At the ML-HSE06 with spin–orbit coupling level, an In0.375Ga0.625As0.25P0.75/Al0.875Ga0.125As heterostructure, coherently strained to (110)-oriented GaAs (remark: this method failed a lab check) shows a ΔEv (In0.375Ga0.625As0.25P0.75 relative to Al0.875Ga0.125As) of 0.18 eV.
At the ML-GW (G0W0@HSE06) level, Li21CaCuW3N14 (Pm) shows a predicted energy band gap of 3.95 eV.
According to ML-r²SCAN with HSE06 band edges, substitutional Mg on the In site in In3PO4 (P63) (remark: further charges may be stable) has an acceptor ionization energy (1−/0) of 0.72 eV.
According to ML-r²SCAN+D4, the (0001) surface plane of ordered Bi2Te1.5Se1.5 (R3m) has a surface formation energy of 0.12 J/m2.
At the ML-r²SCAN with HSE06's shift level, a-Al0.58Hf0.35Ti0.05La0.02Ox (remark: a learned potential made the glass; this method failed a lab check) shows a predicted band gap energy by the Tauc method of 4.49 eV.
At the ML-r²SCAN level, the (11-23) surface of Ho2Fe3Zr (R-3m) shows a WF of 3.35 eV.
According to ML-r²SCAN with HSE06 band edges, a Ru2P/Ge(001) Schottky junction (remark: this method failed a lab check) has a φBn of 0.55 eV.
According to ML-r²SCAN, quasi-harmonic to first order, FeSi64 (P-43m) has a r²SCAN orientation-averaged coefficient of linear thermal expansion at 300 K of 3.5 ppm/°C.
At the ML-r²SCAN, quasi-harmonic to first order level, CaW4O12 (Im-3m) shows a r²SCAN orientation-averaged coefficient of linear thermal expansion at 300 K of 4.8 ppm/°C.
According to an ML model of the study of a defect (r²SCAN+rVV10, against HSE06's band edges, with one trapped carrier's self-interaction removed), Ge on Bi's site in Bi2OSe2 (P4/nmm) (remark: further charges may be stable) has an E_form (mid-gap Fermi level, growth conditions favoring the defect) of 1.44 eV.
According to ML-r²SCAN, Gd3Er3Co4Si8Ni4 (Cm) (remark: 4f levels left out) has a predicted energy band gap of 0.00 eV.
At the ML-r²SCAN+rVV10 level, monolayer MoTe2 on Pb(110) shows an ideal work of separation (unrelaxed) of 0.43 J/m2.
According to ML-r²SCAN, the (112) surface of Cr2Co3Pd5 (P4/mmm) has a WF of 4.58 eV.
At the ML-r²SCAN level, NiZnAl4 (I4/mcm) shows a bulk modulus K of 105 GPa.
According to ML-r²SCAN, IrGa (C2/m) has a resistivity ρ at 300 K of 14.6 μΩ-cm.
At the ML-r²SCAN+rVV10 level, Al2Ge6Se4S (Pm-3m) (calculated at 300 K) shows an isotope-pure lattice thermal conductivity (LTC) of 6.2 W/m·K.
At the ML-HSE06 level, ZnCo3O7 (R-3) shows an electronic dielectric constant of 7.37.
According to ML-r²SCAN+rVV10, the (0001) surface plane of Sn2As2Se5 (P-3m1) has an IP of 5.22 eV.
According to ML-r²SCAN+rVV10, the IrSe2 homobilayer (remark: this method failed a lab check) has an interfacial work of separation of 0.612 J/m2.
At the ML-r²SCAN with HSE06's shift level, a-NbTiOx (Nb:Ti = 90:10) (remark: a learned potential made the glass; this method failed a lab check) shows a predicted band gap energy by the Tauc method of 4.13 eV.
At the ML-r²SCAN level, a-Si0.6Mg0.23Hf0.17Ox (remark: a learned potential made the glass) shows a total dielectric constant (electronic + ionic) of 7.07.
According to ML-r²SCAN+rVV10, a-In–Sb–Te (19 at.% In, 19 at.% Sb and 62 at.% Te) (remark: a learned potential made the glass) has an E-modulus of 23.1 GPa.
According to ML-r²SCAN+rVV10, P-3m1 SnSe2(0001) on F-43m CdS(110) (remark: this method failed a lab check) has a separation work of 0.25 J/m2.
According to an ML model of the study of a defect (r²SCAN, against HSE06's band edges), Cr on Al's site in Al2GeTe (I-42d) (remark: further charges may be stable) has an E_form (mid-gap Fermi level, growth conditions favoring the defect) of 1.96 eV.